Output of a DFT surrogate for possibly hypothetical materials (not first-principles results).

crystal & symmetry & theory & remark & ω$_{max}$(Γ) [cm^-1] \\
\hline
RbFeBr$_3$·2H$_2$O & Pcca & ML-r2SCAN+U & without LO-TO splitting & 3590 \\
BaAgSb & P6$_3$mc & ML-r2SCAN+rVV10 & without LO-TO splitting & 140 \\
Sr$_2$NiMoO$_6$ & P2$_1$/c & ML-r2SCAN+U & without LO-TO splitting & 815 \\
ZnSb$_2$ & Pna2$_1$ & ML-r2SCANh & without LO-TO splitting & 209 \\
PdGaOsAsTe$_2$ & P$\bar{1}$ & ML-r²SCAN & without LO-TO splitting & 265 \\
MnGa$_2$TeS$_3$ & P1 & ML-r²SCAN & without LO-TO splitting & 340 \\
CsTlCl$_2$ & R$\bar{3}$m & ML-r2SCAN+rVV10 & without LO-TO splitting & 165 \\
Hf$_3$O$_2$ & I4/mmm & ML-r2SCAN+rVV10 & without LO-TO splitting & 478 \\